ML estimates.

InSc7Y8O24 (P-1)
functional: ML-r²SCAN
lattice contribution to the thermal conductivity at 300 K (directional average, single isotope per element, r2SCAN + BTE): 3.9 W/(m·K)

AcRbTe2(10-11) (R-3m), from the bulk band edges
functional: ML-HSE
ionization potential (IP): 4.83 eV

PtBi2LaCaF15 (P21/c)
functional: ML-HSE
ε_∞: 2.64

AlRu2La2 (C2/c)
functional: ML-r²SCAN
predicted energy band gap: 0.00 eV

amorphous Si68B20H12 (at.%, 2.249 g/cc)
functional: ML-r2SCAN+rVV10
remark: a learned potential made the glass
formation energy E_f: 0.27 eV/atom

amorphous (TiO2)0.685(ZrO2)0.228(Ta2O5)0.087
functional: ML-r2SCAN+rVV10
remark: a learned potential made the glass
material density: 5.08 g/cm³

LuAsO4 (P6222)
functional: ML-r²SCAN
ε_∞: 3.15

MgTiO3 (P-1), (001) surface, from the bulk band edges
functional: ML-r2SCAN+U
ionization potential (IP): 7.35 eV

HfBaN2 (Pbca)
functional: ML-HSE
predicted energy band gap: 2.94 eV

Th2YN (P63/mmc)
functional: ML-r²SCAN
resistivity ρ at 300 K: 62 uOhm cm

Te (P3121), Ir_i
functional: an ML model of the study of a defect (r2SCAN+rVV10, against HSE06's band edges)
remark: further charges may be stable
formation energy of the defect with the Fermi level at mid-gap, under growth conditions that favour it: 2.36 eV

In4Ge2TeO (R-3m), neutral v_O, O-rich
functional: ML-r2SCAN+rVV10
defect formation enthalpy ΔH_f: 2.90 eV